Neural-network predictions for possibly hypothetical materials (not first-principles results)

When Ba4Y4SnGe5O3 (space group Pmmm) is calculated with ML-r2SCAN+rVV10, the predicted band gap E_g is 0.0 eV.

We ran ML-DFT (LDA) on the (001) surface plane of VSnSb (space group Fmmm) and found that its work function φ is 4.7 eV.